Learned estimates of DFT results for possibly hypothetical materials

Calculations on rhombohedral Ba6PtHf5O18 (space group R-3m) (temperature: 300) with ML-r²SCAN yield an isotopically pure average lattice thermal conductivity at 300 K (r2SCAN, BTE) of 3.7 W/(m K). With ML-r2SCAN+rVV10 with HSE06 band edges, we obtain for single-layer GaTe/VN(100) (remark: this method failed a lab check) a Φ_Bn of 0.41 eV.